Learned estimates of DFT results for possibly hypothetical materials (not first-principles results)

We ran ML-DFT (r2SCAN) on NiSi32As32 (#215) and found that its shear modulus is 42.8 GPa.
We ran ML-r2SCAN+rVV10 on Tl3LiK2I6 (#12) and found that its shear modulus is 6.9 GPa.
We ran ML-DFT (r2SCAN) on LiCa3NiO6 (R-3c) and found that its shear modulus is 64 GPa.
We ran ML-DFT (r2SCAN) on AlP3 (R-3m) and found that its shear modulus is 44.8 GPa.
When Ir2Sn6NiGa3Y3 (#1) is calculated with ML-DFT (r2SCAN), the shear modulus is 42.1 GPa.
When AuSn2CuZn4 (#12) is calculated with ML-DFT (r2SCAN), the shear modulus is 22.1 GPa.
When AuSc4C2P (#187) is calculated with ML-DFT (r2SCAN), the shear modulus is 58 GPa.
When C5H10N2O7P2 (#2) is calculated with ML-r2SCAN+rVV10, the shear modulus is 10.8 GPa.